{"compound": "Ta(110)/1L HfSe2 junction", "method": "ML-r2SCAN+rVV10", "work of separation without relaxation [J/m²]": 1.86}
{"compound": "Pb4Ga4GeS12", "space_group": "P-421c", "method": "ML-HSE06", "high-frequency dielectric constant": 6.55}
{"compound": "CuGaSeS", "space_group": "Cc", "system": "N on Se's site", "method": "ML-HSE06", "remark": "further charges may be stable", "ε(0/-) − Ev [eV]": 0.11}
{"compound": "non-crystalline S-Ge-Sb (24 at.% Ge and 8 at.% Sb, balance S)", "method": "ML-r2SCAN+D3", "remark": "a learned potential made the glass", "estimated electronic gap not counting tail states [eV]": 2.34}
{"compound": "trigonal InAsO4", "space_group": "P3_121", "method": "ML-r2SCAN", "high-frequency dielectric constant": 3.04}
{"compound": "rankinite (Ca3Si2O7)", "system": "Zn on the Si site", "method": "an ML model of the study of a defect (r2SCAN, against HSE06's band edges, with one trapped carrier's self-interaction removed)", "remark": "further charges may be stable", "defect formation energy at mid-gap under the most favorable growth conditions [eV]": 1.58}
{"compound": "monoclinic MgAu2Cl8", "space_group": "P2_1/c", "system": "native Cl interstitial", "method": "ML-r2SCAN with HSE06 band edges", "remark": "further charges may be stable", "ε(0/-) − Ev [eV]": 2.05}
{"compound": "β-Al1.25In0.25Ga0.5O3/β-Al1.25In0.5Ga0.25O3 on β-AlIn0.25Ga0.75O3(001)", "method": "an ML model of a dielectric-dependent hybrid with spin–orbit coupling", "remark": "this method failed a lab check", "conduction band lineup (second layer measured from the first layer) [eV]": -0.24}
{"compound": "P4/mmm FePt(001) on Fm-3m NaF(100)", "method": "ML-r2SCAN+rVV10 with HSE06 band edges", "remark": "this method failed a lab check", "barrier height ΦBn [eV]": 3.62}
{"compound": "amorphous Al84Ni16 oxynitride with 49% N", "method": "ML-r2SCAN+rVV10", "remark": "a learned potential made the glass", "density (d) [g/cm^3]": 3.39}
{"compound": "triclinic PdPo7O16", "space_group": "P1", "method": "ML-r2SCAN", "ε(0)": 44.5}
{"compound": "LuTi7Nb2Pt10", "space_group": "P3", "system": "(01-12) surface", "method": "ML-PBEsol", "surface energy [J/m²]": 2.07}
{"compound": "cubic SrZrO3(110) on tetragonal Zr3GeO8(101)", "method": "ML-r2SCAN+rVV10 with HSE06 band edges", "valence band lineup (film measured from the substrate) [eV]": 0.42}
{"compound": "monoclinic Ca3GdSb3", "space_group": "Cc", "method": "ML-r2SCAN+rVV10", "hole effective mass [m0]": 0.34}
{"compound": "monoclinic FeSn2(GeN)6", "space_group": "P2_1", "method": "ML-r2SCAN+rVV10", "average electron effective mass [m0]": 0.81}
{"compound": "monoclinic ordered AgIn0.5Al0.5Te2", "space_group": "C2", "method": "ML-r2SCANh", "remark": "without LO-TO splitting", "highest-frequency Γ mode without LO–TO splitting [1/cm]": 306}
{"compound": "CuZn(110) in contact with LaOBr(001)", "method": "ML-r2SCAN+rVV10 with HSE06 band edges", "barrier height ΦBn [eV]": 1.93}
{"compound": "Cd0.6875Hg0.3125S/Al0.125In0.875P heterojunction grown on InP(001)", "method": "ML-HSE06 with spin–orbit coupling", "remark": "this method failed a lab check", "valence band lineup (first layer measured from the second layer) [eV]": -0.55}
{"compound": "ZrCr2 on ZnTe(001)", "method": "ML-r2SCAN with HSE06 band edges", "remark": "this method failed a lab check", "barrier height ΦBn [eV]": 1.17}
{"compound": "Ga0.9375In0.0625Sb/ZnTe heterojunction grown on GaSb(001)", "method": "ML-HSE06 with spin–orbit coupling", "remark": "this method failed a lab check", "valence band lineup (first layer measured from the second layer) [eV]": 0.74}
{"compound": "monoclinic H5C3N5O (001)", "space_group": "P2_1/c", "method": "ML-r2SCAN+rVV10", "surface energy [J/m²]": 0.23}
{"compound": "fcc Sc (111)", "method": "an ML model of the study of adsorption in HSE06 (starting from r2SCAN+rVV10's structures)", "H2O adsorption energy (HSE06) [eV]": -1.02}
{"compound": "YNb2O5N", "space_group": "P1", "method": "ML-r2SCAN", "remark": "without LO-TO splitting", "highest-frequency Γ mode without LO–TO splitting [1/cm]": 894}
{"compound": "ZnO(0001) with a Ni2Ge overlayer", "method": "ML-r2SCAN with HSE06 band edges", "remark": "this method failed a lab check", "barrier height ΦBn [eV]": 0.18}
{"compound": "hexagonal Al", "space_group": "P6_3/mmc", "system": "dilute Ti impurity", "method": "ML-r2SCAN", "heat of solution ΔH_sol from the pure element [eV]": -1.07}
{"compound": "C12H14N2O7S", "space_group": "P-1", "method": "ML-r2SCAN", "remark": "without LO-TO splitting", "highest-frequency Γ mode without LO–TO splitting [1/cm]": 3385}
{"compound": "CdS(0001) with a Re overlayer", "method": "ML-r2SCAN", "interfacial energy σ [J/m²]": 1.08}
{"compound": "tetragonal SmCuGa3 (100)", "space_group": "I4mm", "method": "ML-r2SCAN", "work function φ [eV]": 4.14}
{"compound": "CaTi2O4-type MgCr2O4", "method": "ML-HSE06", "high-frequency dielectric constant": 4.59}
{"compound": "1T-TaS2/1L SnSe2 junction", "method": "ML-r2SCAN+rVV10 with HSE06 band edges", "remark": "this method failed a lab check", "barrier height ΦBn [eV]": 0.29}
{"compound": "Immm Nb3B4(001) on Pnnm CaCl2(010)", "method": "ML-r2SCAN+rVV10 with HSE06 band edges", "remark": "this method failed a lab check", "barrier height ΦBn [eV]": 2.22}